Estimates, from a fitted model

For each compound: ML-estimated lattice constant c [Angstrom]; ML-estimated Young's modulus [gigapascals]; ML-estimated formation enthalpy [eV/atom]
DySbPt [P-62m, hexagonal] 6.08 136 -1.3
RbErF4 [I41/a] 10.32 52 -4.0
NdVRuO [P4/nmm, tetragonal] 8.87 150 -1.5
LiGaSn2O6 [R-3m] 15.77 194 -2.1
GdS3Cu7 [R-3c, rhombohedral] 9.04 100 -0.53
La0.91Dy0.09VO4 [I41/amd, tetragonal] 6.74 103 -3.2
ErCu9.6Ga2.4 [I4/mmm, tetragonal] 9.38 141 -0.19
AlNb5Pt2 [I4/mcm, tetragonal] 6.12 235 -0.51
Cu2CdGe0.22Sn0.78Se4 [I-42m, tetragonal] 11.73 58 -0.43
Ti0.918Al0.3126In0.7294W0.04 [P4/mmm, tetragonal] 7.12 154 -0.30
TiOSi [P-62m, hexagonal] 7.52 278 -1.9
Ga8CAu4 [I41/acd] 15.83 81 -0.13
Er3CoAlS7 [P63, hexagonal] 6.11 91 -1.8
K0.04Rb0.96MnAs [P4/nmm, tetragonal] 8.66 41.5 -0.56
NH4Zn2BO3Br2 [R32, rhombohedral] 14.56 33.3 -1.3
NiIn2Ge2 [I4/mmm, tetragonal] 10.12 92 -0.16